Surrogate-model predictions

## Bi4Ge3O12(110) [I-43d] covered by Zr5Te4(100) [I4/m]
ML-predicted r²SCAN+rVV10 results
remark: this method failed a lab check: work of separation
work of separation: 1.04 J/m²

## Pm-3m NdCd(111) on P4/nmm CaHBr(001)
ML-predicted r²SCAN+rVV10 results
remark: this method failed a lab check: work of separation
work of separation: 0.37 J/m²

## LiOH(001) [P4/nmm] covered by Ni2Ge(001) [Pnma]
ML-predicted r²SCAN+rVV10 results
remark: this method failed a lab check: work of separation
work of separation: 0.56 J/m²

## BaH2(100) [Pnma] covered by VP(10-10) [P63/mmc]
ML-predicted r²SCAN+rVV10 results
remark: this method failed a lab check: work of separation
work of separation: 1.3 J/m²

## Ni3P(100) [I-4] covered by V(110) [Im-3m]
ML-predicted r²SCAN+rVV10 results
work of separation: 5.07 J/m²

## Re(0001) coating on GaN(10−10) (wurtzite type)
ML-predicted r²SCAN+rVV10 results
remark: this method failed its lab check
work of separation: 2.63 J/m²

## LiCoO2(10-14) [R-3m] covered by MnGa(001) [P4/mmm]
ML-predicted r²SCAN+rVV10 results
remark: this method failed a lab check: work of separation
work of separation: 3.31 J/m²

## P6422 TaSi2(0001) on R-3m Bi2Se3(0001)
ML-predicted r²SCAN+rVV10 results
remark: this method failed a lab check: work of separation
work of separation: 0.87 J/m²

## Ru(0001) coating on Al-ended Ti2AlN(0001) (211 MAX type)
ML-predicted r²SCAN+rVV10 results
remark: this method has passed no lab check, and failed one on pairs that react
work of separation: 4.41 J/m²

## Cu3Au(100) [Pm-3m] covered by TaSb2(10-1) [C2/m]
ML-predicted r²SCAN+rVV10 results
work of separation: 2.06 J/m²

## Fm-3m TiN(100) on Fm-3m HfC(100)
ML-predicted r²SCAN+rVV10 results
work of separation: 1.38 J/m²

## Ba2ZrO4(110) [I4/mmm] covered by LuRh2(110) [Fd-3m]
ML-predicted r²SCAN+rVV10 results
remark: this method failed a lab check: work of separation
work of separation: 1.58 J/m²

## Sb2Te3(0001) [R-3m] covered by Co(111) [Fm-3m]
ML-predicted r²SCAN+rVV10 results
remark: this method failed a lab check: work of separation
work of separation: 1.37 J/m²

## K2Se(110) [Fm-3m] covered by GdTaO4(001) [P2/c]
ML-predicted r²SCAN+rVV10 results
work of separation: 0.73 J/m²

## Ba4As2O(101) [I4/mmm] covered by BeSe(110) [F-43m]
ML-predicted r²SCAN+rVV10 results
work of separation: 0.68 J/m²

## GaP(110) [F-43m] covered by VIr3(111) [Pm-3m]
ML-predicted r²SCAN+rVV10 results
remark: this method failed a lab check: work of separation
work of separation: 2.89 J/m²

## LaZn5(10-10) [P6/mmm] covered by Ti2AlC(0001) [P63/mmc]
ML-predicted r²SCAN+rVV10 results
work of separation: 3.4 J/m²

## NdB6(111) [Pm-3m] covered by MoO2(10-1) [P21/c]
ML-predicted r²SCAN+rVV10 results
work of separation: 1.77 J/m²

## InSe(0001) [P63/mmc] covered by Cu(110) [Fm-3m]
ML-predicted r²SCAN+rVV10 results
remark: this method failed a lab check: work of separation
work of separation: 0.92 J/m²

## SnO2(100) [P42/mnm] covered by TmN(100) [Fm-3m]
ML-predicted r²SCAN+rVV10 results
work of separation: 1.09 J/m²

## FeAs2(010) [Pnnm] covered by TiO2(101) [I41/amd]
ML-predicted r²SCAN+rVV10 results
work of separation: 0.55 J/m²

## Pm-3m TmMg(110) on Fm-3m Ag(111)
ML-predicted r²SCAN+rVV10 results
work of separation: 2.36 J/m²

## CoSn(0001) [P6/mmm] covered by TbTe(100) [Fm-3m]
ML-predicted r²SCAN+rVV10 results
work of separation: 1.87 J/m²

## AlN(11-20) [P63mc] covered by Ba3SnO(110) [Pm-3m]
ML-predicted r²SCAN+rVV10 results
remark: this method failed a lab check: work of separation
work of separation: 0.85 J/m²

## Sr4P2O(001) [I4/mmm] covered by SnO2(100) [P42/mnm]
ML-predicted r²SCAN+rVV10 results
work of separation: 1.3 J/m²

## Pm-3m ZrRh3(111) on Fd-3m NdMg2(111)
ML-predicted r²SCAN+rVV10 results
work of separation: 3.24 J/m²

## Ir(001) coating on Si3N4(10−10) (β-silicon nitride structure)
ML-predicted r²SCAN+rVV10 results
remark: this method failed its lab check
work of separation: 2.94 J/m²

## NiB(111) [Cmcm] covered by TiAl(001) [P4/mmm]
ML-predicted r²SCAN+rVV10 results
work of separation: 4.88 J/m²

## VH2(110) [Fm-3m] covered by Sn(100) [I41/amd]
ML-predicted r²SCAN+rVV10 results
work of separation: 1.53 J/m²

## KBr(100) [Fm-3m] covered by BaGeF6(11-20) [R-3m]
ML-predicted r²SCAN+rVV10 results
work of separation: 0.27 J/m²

## Hf2Si(211) [I4/mcm] covered by Ag(100) [Fm-3m]
ML-predicted r²SCAN+rVV10 results
work of separation: 2.68 J/m²

## CdSe(110) [F-43m] covered by BaPbO3(100) [Imma]
ML-predicted r²SCAN+rVV10 results
work of separation: 1.14 J/m²